All results below come from a machine-learned surrogate that estimates what the named method would give; none is a calculation or measurement. Some random noise has been added.

Question: For the Pd interstitial added to the Mg2V cluster in diamond cubic Si (Fd-3m) (remark: all defects neutral), what is the incremental interstitial binding energy in surrogate hybrid DFT (HSE06)? Answer: 2.1 eV.
Going by surrogate hybrid DFT (HSE06), the E_bind (positive means attraction) for neutral pair from neutral constituents for the complex formed by a cadmium-site vacancy and a vanadium-on-cadmium substitution in CdTe should be about 1.4 eV.
Within surrogate r²SCAN+rVV10, the interfacial work of separation (both surfaces relaxed, impurity retained by the one that binds it more strongly) for a film of Co(0001) on PdCoO2(01-12) (delafossite structure) with 0.54 ML of Cl at the interface (remark: this method has passed no lab check, and failed one on pairs that react) comes to 0.6 J/m².
We report the surrogate hybrid DFT (HSE06) association energy (> 0 is attractive) for neutral defects for the (Na_i + Ru_i) complex in zinc-blende SiGe (ordered mixed crystal) as about 0.6 eV.
Result for Cr(110) on NbN(110) (rock salt structure) with Cr impurities at 3.1e14 cm⁻² where the two meet (remark: this method has passed no lab check, and failed one on pairs that react), surrogate r²SCAN+rVV10 level, work of separation: 4.2 J/m².
Next is the sulfur-oxygen pair (S_i–O_Ge) in diamond-cubic Ge, where surrogate hybrid DFT (HSE06) puts the E_b (energy released on pairing) for neutral pair from neutral constituents at about 2.0 eV.
As for CuAu(101)/Ni2Si(210) (Co2Si structure) with H at a coverage of 1/4 ML between film and substrate (remark: not checked against measurements), the work of separation with surrogate DFT (r2SCAN) comes out at 1.66 J/m².
Method: surrogate hybrid DFT (HSE06); property: E$_{b}$ (> 0 is attractive) for neutral pair from neutral constituents; structure: Fe on In's site next to interstitial Ti in zinc-blende InP (F-43m); value: about 1.8 eV.
